Estimates, from a fitted model

# ML-estimated enthalpy of formation ΔH_f [eV per atom]; ML-estimated highest zone-centre phonon frequency [cm⁻¹]; ML-estimated rigidity [gigapascals]; ML-estimated average atomic volume [Å³]
Cs4DyPbBr9: -1.86, 170, 6.5, 40.9
Tb2Al: -0.38, 220, 28.5, 26.2
CdNi3 (Pm-3m): -0.01, 270, 53, 12.85
NaLi7Ge2O8: -2.23, 830, 41.0, 10.42
Rh2Zr: -0.68, 270, 84, 16.00
Zn2SeHO5: -1.35, 2200, 26.3, 11.99
La5In3B6O21: -3.04, 1200, 52, 12.34
EuI3: -1.50, 140, 8.4, 39.8
PrAl2Cu3S5: -1.15, 460, 34.1, 18.71
Cs2NiPt6: -0.10, 260, 30.1, 23.0
AlO: -2.82, 710, 66, 12.22
InRh3: -0.22, 220, 68, 15.15
Te4P3: 0.03, 380, 14.0, 28.1
K3AgSe2: -1.09, 210, 7.7, 34.9
TlIO2F2: -1.11, 720, 10.0, 18.07
Nd6MoO12: -3.42, 730, 60, 14.94